Estimates for ideal, clean interfaces

At the estimated r2SCAN+rVV10 level, cubic CdF2 (110) on an orthorhombic HfGeTe4 (010) substrate shows a W_sep of 0.3 J m⁻².
At the estimated r2SCAN+rVV10 level, the Ni (001)/SrF2 (110) (fluorite type) interface (remark: this method failed a lab check: a work of adhesion's change between two substrates) shows a W_sep of 0.6 J m⁻².
According to estimated r2SCAN+rVV10, orthorhombic Ni2Si (100) on a trigonal SiO2 (10-11) substrate (remark: this method failed a lab check: work of separation) has a W_sep of 2 J m⁻².
At the estimated r2SCAN+rVV10 level, Fm-3m Cu(111) on I41/a HfGeO4(103) (remark: this method failed a lab check: work of separation) shows a W_sep of 1.4 J m⁻².
According to estimated r2SCAN+rVV10, P6/mmm NbAu2(10-10) on P21/c MoO2(010) has a W_sep of 3.2 J m⁻².
According to estimated r2SCAN+rVV10, P63/mmc Zr(10-10) on Fm-3m RbF(100) (remark: this method failed a lab check: work of separation) has a W_sep of 0.9 J m⁻².
According to estimated r2SCAN+rVV10, the Hf (0001)/S-terminated Ti2SC (0001) (211 MAX type) interface (remark: this method has passed no lab check, and failed one on pairs that react) has a W_sep of 3.5 J m⁻².
At the estimated r2SCAN+rVV10 level, hexagonal Hf (0001) on a cubic K (111) substrate shows a W_sep of 1 J m⁻².
According to estimated r2SCAN+rVV10, Al(111) on LaAlO3(10−14) (rhombohedral perovskite structure) (remark: this method failed a lab check: a work of adhesion's change between two substrates) has a W_sep of 1.2 J m⁻².
According to estimated r2SCAN+rVV10, hexagonal La (0001) on a trigonal MgI2 (0001) substrate (remark: this method failed a lab check: work of separation) has a W_sep of 0.3 J m⁻².
According to estimated r2SCAN+rVV10, the Pd (001)/YF3 (010) (β-YF3 type) interface (remark: this method failed a lab check: a work of adhesion's change between two substrates) has a W_sep of 0.5 J m⁻².
According to estimated r2SCAN+rVV10, cubic TmIn3 (111) on a cubic BaMoO3 (111) substrate has a W_sep of 2.3 J m⁻².
According to estimated r2SCAN+rVV10, tetragonal WB (001) on a hexagonal Os (10-11) substrate has a W_sep of 5.9 J m⁻².
At the estimated r2SCAN+rVV10 level, cubic CsBr (110) on a cubic TmNiSb (100) substrate shows a W_sep of 0.7 J m⁻².
At the estimated r2SCAN+rVV10 level, monoclinic ZrTe3 (001) on a cubic LaS (100) substrate shows a W_sep of 1.4 J m⁻².
At the estimated r2SCAN+rVV10 level, P63/mmc PtSn(10-10) on P21/c TaON(100) (remark: this method failed a lab check: work of separation) shows a W_sep of 0.8 J m⁻².
According to estimated r2SCAN+rVV10, cubic TmIn3 (100) on a tetragonal TiAlN2 (001) [rock salt (100)] substrate has a W_sep of 1.7 J m⁻².
At the estimated r2SCAN+rVV10 level, Cmcm YGe(001) on Cmcm YSi(010) shows a W_sep of 1.8 J m⁻².
According to estimated r2SCAN+rVV10, tetragonal MoSi2 (101) on a hexagonal YSi2 (10-11) substrate has a W_sep of 2.1 J m⁻².
At the estimated r2SCAN+rVV10 level, I-42d CuInS2(101) on F-43m ZnTe(110) shows a W_sep of 0.6 J m⁻².
At the estimated r2SCAN+rVV10 level, orthorhombic Pb2OClF (111) on a cubic SrTiO3 (100) substrate shows a W_sep of 1.2 J m⁻².
At the estimated r2SCAN+rVV10 level, I4/mmm ZrH2(101) on P42/mnm GeO2(110) (remark: this method failed a lab check: work of separation) shows a W_sep of 2 J m⁻².
At the estimated r2SCAN+rVV10 level, Fm-3m MgS(100) on P63mc MgTe(11-20) shows a W_sep of 0.3 J m⁻².
According to estimated r2SCAN+rVV10, cubic CsPbCl3 (100) on an orthorhombic Bi2TeO5 (100) substrate has a W_sep of 0.4 J m⁻².
According to estimated r2SCAN+rVV10, hexagonal Ti (10-10) on a tetragonal SrCu2O2 (100) substrate (remark: this method failed a lab check: work of separation) has a W_sep of 3.1 J m⁻².
According to estimated r2SCAN+rVV10, hexagonal Nb5N6 (0001) on a cubic GaSb (111)A substrate (remark: this method failed a lab check: work of separation) has a W_sep of 1.9 J m⁻².
At the estimated r2SCAN+rVV10 level, tetragonal MoO2 (101) on a rhombohedral KDyS2 (10-14) substrate (remark: this method failed a lab check: work of separation) shows a W_sep of 1 J m⁻².
At the estimated r2SCAN+rVV10 level, cubic Pt (100) on a cubic BP (100) substrate (remark: this method failed a lab check: work of separation) shows a W_sep of 4.7 J m⁻².
According to estimated r2SCAN+rVV10, trigonal TiSe2 (0001) on an orthorhombic Y4C5 (100) substrate has a W_sep of 1.7 J m⁻².
According to estimated r2SCAN+rVV10, P63/mmc Ta2AlC(0001) on Pnma BaCO3(100) (remark: this method failed a lab check: work of separation) has a W_sep of 1.4 J m⁻².
At the estimated r2SCAN+rVV10 level, orthorhombic SrRuO3 (010) on a tetragonal BaSrTi2O6 (110) [perovskite (100)] substrate (remark: this method failed a lab check: work of separation) shows a W_sep of 3 J m⁻².
At the estimated r2SCAN+rVV10 level, cubic Mo3Si (111) on a hexagonal Pt2B (10-10) substrate shows a W_sep of 4.5 J m⁻².